Estimates for ideal, clean interfaces

R-3m RbNdSe2(10-14)/F-43m BP(110) by ML-predicted r²SCAN+rVV10 => ideal work of separation 0.7 J m⁻²
R-3m Pt3Te4(0001)/Pnnm Pd2B(010) by ML-predicted r²SCAN+rVV10 => ideal work of separation 1.3 J m⁻²
Pm-3n Cr3Si(100)/P63/mmc Ti2AlN(10-10) by ML-predicted r²SCAN+rVV10 => ideal work of separation 2.7 J m⁻²
I4/mmm La2BiO2(101)/Pbca ZnSb(001) by ML-predicted r²SCAN+rVV10 (remark: this method failed a lab check: work of separation) => ideal work of separation 0.7 J m⁻²
P-3m1 Ag2F(10-10)/Pm-3m FeNi3(110) by ML-predicted r²SCAN+rVV10 => ideal work of separation 2.3 J m⁻²
P63/mmc AuSn(0001)/R-3m RbHoO2(10-14) by ML-predicted r²SCAN+rVV10 (remark: this method failed a lab check: work of separation) => ideal work of separation 0.8 J m⁻²
Pm-3m SrHg(111) on Im-3m V(111) by ML-predicted r²SCAN+rVV10 => ideal work of separation 2.3 J m⁻²
P63/mmc Sc2O2S(0001)/R-3m B6P(10-11) by ML-predicted r²SCAN+rVV10 => ideal work of separation 1.7 J m⁻²
Fm-3m Ni(110)/F-43m NbRuSb(100) by ML-predicted r²SCAN+rVV10 (remark: this method failed a lab check: work of separation) => ideal work of separation 3.1 J m⁻²
Fm-3m DyH2(111)/Fm-3m Cs2GeF6(111) by ML-predicted r²SCAN+rVV10 (remark: this method failed a lab check: work of separation) => ideal work of separation 0.3 J m⁻²
Ce(001)/Zr-terminated Zr2SnC(0001) (211 MAX type) interface by ML-predicted r²SCAN+rVV10 (remark: this method has passed no lab check, and failed one on pairs that react) => ideal work of separation 2.6 J m⁻²
F-43m TiNiSn(110)/R-3m SrZrN2(10-14) by ML-predicted r²SCAN+rVV10 => ideal work of separation 1.6 J m⁻²
Cmce P(010)/Pnma CsPbBr3(010) by ML-predicted r²SCAN+rVV10 => ideal work of separation 0.3 J m⁻²
P63/mmc Ru(10-11)/P213 RuGe(100) by ML-predicted r²SCAN+rVV10 (remark: this method failed a lab check: work of separation) => ideal work of separation 4.3 J m⁻²
Pm-3m CoAl(110)/P213 PdGa(111) by ML-predicted r²SCAN+rVV10 => ideal work of separation 3.2 J m⁻²
I41/amd ZrSiO4(100) on R-3m Ba2NF(0001) by ML-predicted r²SCAN+rVV10 => ideal work of separation 1.2 J m⁻²
Fd-3m YIr2(110)/R-3m RbLaS2(10-14) by ML-predicted r²SCAN+rVV10 (remark: this method failed a lab check: work of separation) => ideal work of separation 1.6 J m⁻²
I4/mcm Ta2B(001)/Cmcm ZrSi2(010) by ML-predicted r²SCAN+rVV10 => ideal work of separation 5.4 J m⁻²
I4/mmm Y2BiO2(103)/Fm-3m NbN(100) by ML-predicted r²SCAN+rVV10 => ideal work of separation 1.5 J m⁻²
Im-3m Li(110)/Pm-3m TiIr3(110) by ML-predicted r²SCAN+rVV10 => ideal work of separation 3.4 J m⁻²
Fd-3m SrPd2(100)/P4mm BaTiO3(100) by ML-predicted r²SCAN+rVV10 (remark: this method failed a lab check: work of separation) => ideal work of separation 1.9 J m⁻²
P-62m TaN(10-10)/P21/c Ba2TiO4(010) by ML-predicted r²SCAN+rVV10 (remark: this method failed a lab check: work of separation) => ideal work of separation 1.8 J m⁻²
P4/mmm CoPt(001)/Im-3m Li(100) by ML-predicted r²SCAN+rVV10 => ideal work of separation 3.3 J m⁻²
Pmn21 Cu2ZnSiS4(110) on I41/amd LuPO4(110) by ML-predicted r²SCAN+rVV10 => ideal work of separation 0.6 J m⁻²
P-3m1 TiSe2(0001)/F-43m SiC(110) by ML-predicted r²SCAN+rVV10 (remark: this method failed a lab check: work of separation) => ideal work of separation 0.5 J m⁻²
C2/m Ni3Sn4(20-1) on Cmce LaOS(111) by ML-predicted r²SCAN+rVV10 (remark: this method failed a lab check: work of separation) => ideal work of separation 1.3 J m⁻²
P-6m2 WC(11-20)/P3221 SiO2(01-11) by ML-predicted r²SCAN+rVV10 (remark: this method failed a lab check: work of separation) => ideal work of separation 1.9 J m⁻²
P-3m1 Sb2Te(0001) on Fd-3m LaRu2(100) by ML-predicted r²SCAN+rVV10 => ideal work of separation 2.1 J m⁻²
I4/m Nb5Te4(100) on I4/mcm Ba3SiO5(112) by ML-predicted r²SCAN+rVV10 (remark: this method failed a lab check: work of separation) => ideal work of separation 0.3 J m⁻²
Fm-3m SrS(100) on F-43m BeTe(100) by ML-predicted r²SCAN+rVV10 => ideal work of separation 0.7 J m⁻²
Fm-3m Na2Te(111)/Fd-3m Si(111) by ML-predicted r²SCAN+rVV10 => ideal work of separation 0.7 J m⁻²
Ga(010)/Si3N4(10−10) (β-silicon nitride structure) interface by ML-predicted r²SCAN+rVV10 (remark: this method failed its lab check) => ideal work of separation 1.8 J m⁻²